Source of all values: a machine-learned model estimating the named method's output, not calculations or measurements. Some random noise has been added.

With the ML-predicted HSE functional, the E_bind (neutral defects, energy cost of separating the pair) for interstitial Ag next to N-site S in BN (F-43m, No. 216) works out to about 1.71 eV.
When a complex of a gallium-on-boron substitution and an oxygen-on-nitrogen substitution in h-BN is treated with ML-predicted HSE, the association energy (energy cost of separating the pair) for neutral pair from neutral constituents is 2.5 eV.
The ML-predicted HSE functional places the pair binding energy (energy cost of separating the pair) for neutral defects for Ti in an interstitial position next to a Pd-for-Si substitution (Ti_i–Pd_Si) in 3C-SiC (F-43m, No. 216) at about 3.7 eV.
The ML-predicted HSE result for the pairwise binding energy of a single Ga atom replacing Mo in the first coordination shell of the Li adatom in ML MoS$_{2}$ (remark: all defects neutral) is 2.0 eV.
For Pd on Si's site next to interstitial Na in beta-Si3N4 (P63/m), the pair binding energy (neutral defects, > 0 is attractive) expected from ML-predicted HSE is 5.4 eV.
The table lists the ML-predicted HSE binding energy (positive if they attract) (between neutral defects) for interstitial Ag next to interstitial S in anatase TiO2 (I41/amd) as about 2.08 eV.
With ML-predicted HSE, the binding energy (positive if they attract) (between neutral defects) for Ti in an interstitial position complexed with a Sr-on-Ga substitution (Ti_i–Sr_Ga) in beta-Ga2O3 (C2/m, #12) is 4.22 eV.
At the ML-predicted HSE level, the pairing energy (energy released on pairing) for neutral pair from neutral constituents for a pair made of a zirconium-on-aluminum substitution and a vanadium interstitial defect in rhombohedral lanthanum aluminium oxide (R-3c, #167) is about 0.8 eV.
Question: For interstitial Ru next to interstitial Ru in ZrSiO4 (I41/amd), what is the binding energy (energy released on pairing) for neutral pair from neutral constituents in ML-predicted HSE? Answer: 0.0 eV.
